# Predictions of a model fitted to DFT for materials that may not exist (not first-principles results)

a BeAu contact on α-Ga2O3(11-20) was studied in ML-DFT-r2SCAN, where its energy per unit interface area equals -3.35 J m-2.
Within ML-DFT-r2SCAN, the (2 1 0) facet of KCaNdSO6 (#216) (remark: 4f levels left out) is found to have a valence band maximum below the vacuum level of 4.70 eV.
Within ML-r²SCAN+rVV10, UHTeBr (R3m) is found to have a predicted band gap Eg of 0.19 eV.
Within ML-DFT-r2SCAN, Sr3BRh6 (#46) is found to have an electrical resistivity at 300 K of 43.0 micro-ohm cm.
Sb and Fr on each other's sites in Fr6AcAmSb4O12 (P-1) (charge: 0) was studied in ML-DFT-r2SCAN, where its site-exchange energy for two neighboring atoms equals 2.17 eV.
Within ML-r²SCAN0, Fr15NaCa16I16Cl32 (#42) is found to have a ΔEf of -2.38 eV/atom.
Within ML-DFT-r2SCAN, the (1 1 1) facet of dicobalt phosphide (#225) is found to have a meta-GGA (r2SCAN) adsorption energy for *F of -0.48 eV.
Within ML-DFT-r2SCAN, Y2B4O9 (#2) is found to have an ε(0) of 10.3.
Within ML-PBE0, SrIF3 (P-6m2) is found to have an electronic part of the relative permittivity (εel) of 2.74.
amorphous Ni26Ir23Al17P34 was studied in ML-DFT-r2SCAN (remark: a learned potential made the glass; the modulus is about 15% above a fully relaxed glass's), where its modulus of elasticity equals 129 GPa.
the Au(100)/NiAl2O4(100) (Imma) [spinel (110)] contact was studied in ML-r²SCAN+rVV10 with HSE06 band edges (remark: this method failed a lab check), where its Ec − EF at the interface equals 2.42 eV.
The neutral Mn vacancy (V_Mn) in MnFeGe (#164) (Mn-rich) was studied in ML-DFT-r2SCAN, where its ΔEf equals 0.27 eV.